# Properties predicted by machine learning for possibly hypothetical materials (not first-principles results)

According to ML-r2SCAN with HSE06 band edges, interstitial Sb in rhombohedral ISbS2 (space group R-3m, rhombohedral) (remark: further charges may be stable) has a transition level ε(+/0) measured from the VBM of 1.08 eV.
According to ML-r2SCAN+rVV10, tetragonal Cs2IrBrCl5 (space group I4mm, tetragonal) has a Drude plasma energy ħΩ_p of 0.93 eV.
According to ML-r2SCAN+rVV10, cubic LuMg(110) on top of ferroelectric orthorhombic ZrO2(100) (remark: this method failed a lab check) has an ideal work of separation (W_sep) of 2.44 J/m².
According to ML-r2SCAN+rVV10, CuPd(110) deposited on Mo-terminated MoB2(0001) (rhombohedral MoB2 type) (remark: this method failed a lab check) has a separation work of 4.49 J/m².